Surrogate-model predictions

[ML-estimated r²SCAN+rVV10] hexagonal Dy(0001) grown on hexagonal Zn(0001): work of separation = 2.2 J/m2
[ML-estimated r²SCAN+rVV10] hexagonal Dy(0001) grown on hexagonal Hf(0001): work of separation = 3 J/m2
[ML-estimated r²SCAN+rVV10] cubic BeS(110) grown on cubic Cu3TaTe4(110): work of separation = 0.5 J/m2
[ML-estimated r²SCAN+rVV10] trigonal Si3N4(10-10) grown on orthorhombic GdScO3(100): work of separation = 3.3 J/m2
[ML-estimated r²SCAN+rVV10] cubic TbMg(110) grown on cubic Mg2Si(110) (remark: this method failed a lab check: work of separation): work of separation = 1.5 J/m2
[ML-estimated r²SCAN+rVV10] Fd-3m MgCu2(111) on P4/mmm Ca3BN3(110) (remark: this method failed a lab check: work of separation): work of separation = 1.7 J/m2
[ML-estimated r²SCAN+rVV10] cubic Yb(100) grown on cubic Co2MnGa(100): work of separation = 2.9 J/m2
[ML-estimated r²SCAN+rVV10] cubic TiCoSb(110) grown on rhombohedral BaSnF6(01-12): work of separation = 0.7 J/m2
[ML-estimated r²SCAN+rVV10] cubic PtP2(100) grown on tetragonal BaTiO3(100): work of separation = 1.4 J/m2
[ML-estimated r²SCAN+rVV10] orthorhombic W2C(010) grown on hexagonal Zr(0001): work of separation = 5.1 J/m2
[ML-estimated r²SCAN+rVV10] P63/mcm Ti5Si3(0001) on Fd-3m ZrW2(100): work of separation = 4.7 J/m2
[ML-estimated r²SCAN+rVV10] cubic Cs(111) grown on hexagonal Zr5Al3C(0001): work of separation = 0.8 J/m2
[ML-estimated r²SCAN+rVV10] I4/mcm CoSn2(101) on P-3m1 AgScSe2(10-10) (remark: this method failed a lab check: work of separation): work of separation = 0.8 J/m2
[ML-estimated r²SCAN+rVV10] P-6m2 TaN(10-10) on Fm-3m Na2Se(111) (remark: this method failed a lab check: work of separation): work of separation = 0.4 J/m2
[ML-estimated r²SCAN+rVV10] Fd-3m LiZn(100) on I-42d CdSnAs2(100) (remark: this method failed a lab check: work of separation): work of separation = 1.4 J/m2
[ML-estimated r²SCAN+rVV10] hexagonal AlB2(10-11) grown on hexagonal Ti2InN(10-10): work of separation = 1.8 J/m2
[ML-estimated r²SCAN+rVV10] tetragonal Y2BiO2(101) grown on orthorhombic CaAg(010): work of separation = 1.2 J/m2
[ML-estimated r²SCAN+rVV10] orthorhombic Sb2S3(100) grown on orthorhombic SrTa2O6(001): work of separation = 0.6 J/m2
[ML-estimated r²SCAN+rVV10] Cmcm Fe3Al2Si4(010) on Fm-3m ThN(100): work of separation = 2 J/m2
[ML-estimated r²SCAN+rVV10] cubic TiW(110) [bcc (110)] grown on tetragonal MgSb2O6(100) (remark: this method failed a lab check: work of separation): work of separation = 4.5 J/m2
[ML-estimated r²SCAN+rVV10] orthorhombic Nb2C(201) grown on tetragonal Mo2N(001): work of separation = 4.5 J/m2
[ML-estimated r²SCAN+rVV10] orthorhombic SiSe2(010) grown on cubic BaSnO3(100): work of separation = 0.4 J/m2
[ML-estimated r²SCAN+rVV10] cubic Li(111) grown on orthorhombic TiGe2(001): work of separation = 1.9 J/m2
[ML-estimated r²SCAN+rVV10] cubic Mo(111) grown on trigonal CaMg2As2(10-11) (remark: this method failed a lab check: work of separation): work of separation = 1.9 J/m2